{"formula": "indium gallium nitride InGaN2", "sg": "I-42d", "case": "silicon substitutional on gallium", "xc": "ML-r2SCAN with HSE06 band edges", "remark": "further charges may be stable", "E(+/0) - E_VBM [eV]": 1.50}
{"formula": "calcium scandium titanium oxide CaSc2TiO6", "sg": "R3", "case": "lanthanum substitutional on calcium", "xc": "ML-HSE06 hybrid DFT", "remark": "further charges may be stable", "E(+/0) - E_VBM [eV]": 4.23}
{"formula": "ScMoO4Br", "sg": "C2/m", "case": "Sc vacancy", "xc": "ML-HSE06 hybrid DFT", "remark": "further charges may be stable", "E(+/0) - E_VBM [eV]": 0.65}
{"formula": "MgBeSe2", "sg": "Cm", "case": "Zn on Mg's site", "xc": "ML-DD-RSH-CAM", "remark": "further charges may be stable", "E(+/0) - E_VBM [eV]": 0.17}
{"formula": "indium vanadium oxide InVO4", "sg": "P2/c", "case": "interstitial hydrogen", "xc": "ML-HSE06 hybrid DFT", "remark": "further charges may be stable", "E(+/0) - E_VBM [eV]": 2.16}
{"formula": "calcium aluminum oxide CaAl2O4", "sg": "P21/c", "case": "tantalum substitutional on aluminum", "xc": "ML-HSE06 hybrid DFT", "remark": "further charges may be stable", "E(+/0) - E_VBM [eV]": 5.17}
{"formula": "MoO2(TeO3)", "sg": "P21/c", "case": "manganese substitutional on molybdenum", "xc": "ML-r2SCAN with HSE06 band edges", "remark": "further charges may be stable", "E(+/0) - E_VBM [eV]": 0.85}
{"formula": "Al2GeSe", "sg": "I-42d", "case": "germanium antisite on the aluminum site", "xc": "ML-HSE06 hybrid DFT", "remark": "further charges may be stable", "E(+/0) - E_VBM [eV]": 1.42}
{"formula": "scandium indium sulfide Sc3InS6", "sg": "R3", "case": "iodine substitutional on sulfur", "xc": "ML-HSE06 hybrid DFT", "remark": "further charges may be stable", "E(+/0) - E_VBM [eV]": 2.44}
{"formula": "calcium magnesium silicide CaMgSi", "sg": "Pnma", "case": "arsenic substitutional on silicon", "xc": "ML-r2SCAN with HSE06 band edges", "remark": "further charges may be stable", "E(+/0) - E_VBM [eV]": 0.29}
{"formula": "Sr3GeO5", "sg": "I4/mcm", "case": "strontium interstitial", "xc": "ML-r2SCAN with HSE06 band edges", "remark": "further charges may be stable", "E(+/0) - E_VBM [eV]": 3.90}
{"formula": "calcium magnesium oxide CaMgO2", "sg": "Cmcm", "case": "chlorine substitutional on oxygen", "xc": "ML-HSE06 hybrid DFT", "remark": "further charges may be stable", "E(+/0) - E_VBM [eV]": 5.41}